Estimated by a model fitted to DFT

## β-Si3N4, Mn_Si substitutional defect and B at a site normally held by Si side by side
ML-predicted HSE06 results
binding energy of the 0 complex: 0.98 eV

## cubic BAs (F-43m), Sr in place of one B atom next to a Ti_B substitution
estimated HSE06 results
binding energy of the +2 complex: 0.15 eV

## α-Al2O3, nearest-neighbor pair of an Al vacancy and Li substituting for Al
ML-predicted HSE06 results
complex binding energy with E_F at the valence band's top: 0.19 eV

## wurtzite GaN, nearest-neighbor pair of a K_i interstitial and Ge on the Ga site
surrogate HSE06 results
reaction energy gain for Ge_Ga(+1) + K_i(+1) → Ge_Ga–K_i(+2): -0.44 eV

## diamond cubic Si (Fd-3m), Cr interstitial and interstitial Cr on neighbouring sites
ML-predicted HSE06 results
binding energy with pair and constituents neutral: 0.98 eV

## InGaZnO4 (P2/m), Zn on Ga's site next to a vacancy of Zn, an ordered alloy
surrogate HSE06 results
binding energy (positive if they attract) (Zn_Ga(0) + v_Zn(+1) → Zn_Ga–v_Zn(+1)): 0.76 eV

## diamond, one F atom in an interstitial position next to substitutional N on the C site
ML-HSE06 results
binding energy (positive if they attract) (N_C(0) + F_i(-1) → N_C–F_i(-1)): 1.06 eV

## 4H-SiC, nearest-neighbor pair of Sn on the Si site and Sb in place of one C atom
ML-HSE06 results
complex binding energy for total charge +1: -0.46 eV

## germanium, Ge_i defect in the first coordination shell of a single Te atom replacing Ge
surrogate HSE06 results
equilibrium binding energy at the valence band's top: -0.67 eV

## wurtzite ZnO, S on the O sublattice paired with C occupying one Zn site at nearest-neighbour distance
surrogate HSE06 results
binding energy with the Fermi level at the conduction band's bottom: 1.13 eV

## α-quartz SiO2, 1NN complex of the Hf_Si substitutional defect with Re occupying one Si site
estimated HSE06 results
binding energy with pair and constituents neutral: 0.34 eV

## wurtzite AlN (P63mc), nearest-neighbor pair of a Cl interstitial and substitutional S on the N sublattice
surrogate HSE06 results
binding energy of the +1 complex: 0.13 eV